Estimates, from a fitted model

# ML-estimated index of refraction; ML-estimated modulus of rigidity [GPa]; ML-estimated Debye temperature Θ_D [kelvin]; ML-estimated highest optical phonon frequency [cm⁻¹]; ML-estimated E_g [eV]
K₃Li₃Al₂F₁₂ 1.36 24.9 426 673 10.78
BaH₄SO₅ 1.57 12.4 287 2795 7.06
Te₃Rb₂I₄O₂₀ 1.91 21.6 247 861 3.53
Na₅CrBrO₅ 1.74 18.5 328 792 2.08
CsPI₆ (space group R3̄) 2.49 4.54 91.0 301 1.84
Nb₀.₄Ti₀.₄Mg₀.₂Mn₀.₀₄Pb₀.₉₆O₃ 2.49 50.0 325 823 3.08
H₂PtF₆ 1.59 13.6 242 1645 3.31
P₄Cl₄ 2.08 5.4 170 492 2.99
Li₂Sr₃O₇ 1.82 41.5 401 771 3.65
Ca₄BiB₃O₁₀ 1.83 37.8 434 1277 3.93
Fe₁.₈₄Ga₀.₁₆SiO₅ 2.10 67 588 1000 2.54
BaTiSiO5 1.98 60 484 1051 3.47
Na₂Mn₂(SO₄)₃ 1.56 28.7 427 1249 5.82
Cs₂Cr₃Cu₂O₁₂ 1.93 13.4 233 972 1.50
Ca₀.₃₅Sr₀.₂₈₀₅Ba₀.₃₂Sn₀.₀₄₉₅F₂ 1.47 30.9 346 411 8.33
Rb₂MoSe₄ 2.35 6.3 133 359 1.77
SnC (space group P6₃mc) 3.21 92 457 679 1.64
Ta2PbO6 2.36 75 362 906 3.33
Cd3Fe2Si3O12 1.97 68 535 953 2.72
FePdH₂O₂F₃ 1.87 25.3 344 1915 2.11
Rb₄CdBi₂Cl₁₂ 1.79 9.0 164 283 3.14
CsZnCl₃ 1.62 6.9 152 317 6.40
Ag₄TiS₄ 2.70 14.5 193 398 1.64
InBi₂Te₄I (space group C2/m) 4.77 14.3 145 144 0.62
Na₂MnFeF₇ (space group Imma) 1.45 23.4 374 579 3.01
Sr₃Sc₂O₅Te 2.19 45.6 344 691 3.28
F₂ 1.41 3.52 157 1108 6.13
Sr₃In₂H₁₂O₁₂ 1.66 25.8 378 3240 4.69
Ba₃Au₆O₁₁F₂ 2.19 30.4 237 661 2.17
RbNdSiS₄ 2.17 15.1 226 538 3.58
Tl₂CoW₂H₁₂O₁₄ (space group P2₁/c) 1.84 13.8 253 2938 2.76
PtBr₂ 2.57 8.7 123 252 1.87